A fitted model's guesses for known or invented materials.

According to ML-DFT-r2SCAN, Sc2HfAl9 [P4/mmm] has an imaginary part of the interband dielectric function at 2 eV of 23.4.

According to ML-DFT-r2SCAN, SnCoO2 [C2] has an imaginary part of the interband dielectric function at 2 eV of 5.68.